{"compound": "a-P–Te–Se (8 at.% P, 62 at.% Te and 30 at.% Se)", "method": "ML-r²SCAN+rVV10", "remark": "a learned potential made the glass", "density [g/cm³]": 5.18}
{"compound": "amorphous Mo67Cu33", "method": "ML-r2SCAN", "remark": "a learned potential made the glass", "density [g/cm³]": 9.73}
{"compound": "amorphous aluminum zirconium bismuth oxide (Zr/(Al+Zr+Bi) = 0.31, Bi/(Al+Zr+Bi) = 0.25)", "method": "ML-r²SCAN+rVV10", "remark": "a learned potential made the glass", "density [g/cm³]": 5.65}
{"compound": "amorphous Sn72Zn14Si9Se5 oxide", "method": "ML-r²SCAN+rVV10", "remark": "a learned potential made the glass", "density [g/cm³]": 6.00}
{"compound": "amorphous Si63Cu23La14 oxide", "method": "ML-r²SCAN+rVV10", "remark": "a learned potential made the glass", "density [g/cm³]": 3.47}
{"compound": "amorphous tungsten aluminum oxide (Al/(W+Al) = 0.15)", "method": "ML-r²SCAN+rVV10", "remark": "a learned potential made the glass", "density [g/cm³]": 5.12}
{"compound": "a-TaBLaON (17.3 at.% Ta, 12.4 at.% B, 11.6 at.% La, 17.6 at.% O and 41.1 at.% N)", "method": "ML-r²SCAN+rVV10", "remark": "a learned potential made the glass", "density [g/cm³]": 7.05}
{"compound": "amorphous Si39Mg29Y20Al12 oxynitride with 20% N", "method": "ML-r²SCAN+rVV10", "remark": "a learned potential made the glass", "density [g/cm³]": 3.43}
{"compound": "amorphous tellurium boron oxide (B/(Te+B) = 0.39)", "method": "ML-r²SCAN+rVV10", "remark": "a learned potential made the glass", "density [g/cm³]": 4.69}
{"compound": "a-Ge–Te–S (53 at.% Ge, 28 at.% Te and 19 at.% S)", "method": "ML-r²SCAN+rVV10", "remark": "a learned potential made the glass", "density [g/cm³]": 4.91}
{"compound": "amorphous hafnium tantalum yttrium oxide (Ta/(Hf+Ta+Y) = 0.29, Y/(Hf+Ta+Y) = 0.1)", "method": "ML-r²SCAN+rVV10", "remark": "a learned potential made the glass", "density [g/cm³]": 8.68}
{"compound": "amorphous Ti44Nb41Ba15 oxide", "method": "ML-r²SCAN+rVV10", "remark": "a learned potential made the glass", "density [g/cm³]": 4.48}
{"compound": "amorphous Ge23Sb14S39Sn24", "method": "ML-r²SCAN+rVV10", "remark": "a learned potential made the glass", "density [g/cm³]": 4.70}
{"compound": "a-Ge–Si–Te–Se (27 at.% Ge, 7 at.% Si, 22 at.% Te and 44 at.% Se)", "method": "ML-r²SCAN+rVV10", "remark": "a learned potential made the glass", "density [g/cm³]": 4.46}
{"compound": "amorphous As22Nb40Te38", "method": "ML-r²SCAN+rVV10", "remark": "a learned potential made the glass", "density [g/cm³]": 6.21}
{"compound": "amorphous silicon phosphorus boron oxide (P/(Si+P+B) = 0.09, B/(Si+P+B) = 0.06)", "method": "ML-r²SCAN+rVV10", "remark": "a learned potential made the glass", "density [g/cm³]": 2.22}
{"compound": "amorphous Si71Pd20Ca9 oxynitride with 19% N", "method": "ML-r²SCAN+rVV10", "remark": "a learned potential made the glass", "density [g/cm³]": 3.12}
{"compound": "amorphous Si84P9Al7 oxide", "method": "ML-r²SCAN+rVV10", "remark": "a learned potential made the glass", "density [g/cm³]": 2.25}
{"compound": "TaCaOxNy glass (Ta:Ca = 60:40, O:N = 63:37)", "method": "ML-r²SCAN+rVV10", "remark": "a learned potential made the glass", "density [g/cm³]": 6.73}
{"compound": "amorphous zirconium tantalum aluminum oxide (Ta/(Zr+Ta+Al) = 0.38, Al/(Zr+Ta+Al) = 0.13)", "method": "ML-r²SCAN+rVV10", "remark": "a learned potential made the glass", "density [g/cm³]": 6.33}
{"compound": "amorphous Cu43Sn31Hf26 oxide", "method": "ML-r²SCAN+rVV10", "remark": "a learned potential made the glass", "density [g/cm³]": 7.30}
{"compound": "a-La–Ge–Sb–Se (68 at.% La, 15 at.% Ge, 7 at.% Sb and 10 at.% Se)", "method": "ML-r²SCAN+rVV10", "remark": "a learned potential made the glass", "density [g/cm³]": 6.18}
{"compound": "amorphous boron aluminum silicon oxide (Al/(B+Al+Si) = 0.24, Si/(B+Al+Si) = 0.17)", "method": "ML-r²SCAN+rVV10", "remark": "a learned potential made the glass", "density [g/cm³]": 2.11}
{"compound": "amorphous Hf54La23Nb23 oxide", "method": "ML-r²SCAN+rVV10", "remark": "a learned potential made the glass", "density [g/cm³]": 7.47}